{"compound": "VSi-terminated V3Si(001) (A15 type)–Pb(111) interface", "method": "ML-r2SCAN+rVV10", "remark": "this method failed a lab check", "ideal work of separation [J m-2]": 2.02}
{"compound": "La0.5Ti0.5O1.5N0.17 on GaN", "method": "ML-r2SCAN with hybrid band edges", "remark": "a learned potential made the glass; this method failed a lab check", "conduction band offset E_c(La0.5Ti0.5O1.5N0.17) − E_c(GaN) [eV]": 1.19}
{"compound": "SrTeO3", "space_group": "R-3", "system": "interstitial H", "method": "an ML model of the study of a defect (r2SCAN, against HSE06's band edges, with one trapped carrier's self-interaction removed)", "remark": "further charges may be stable", "energy of formation of the defect with the Fermi energy at the gap centre, in the growth limit that favours it [eV]": 0.77}
{"compound": "monoclinic Fe4Al2Si3", "space_group": "Pm", "system": "(021) face", "method": "ML-r²SCAN", "electron work function [eV]": 4.50}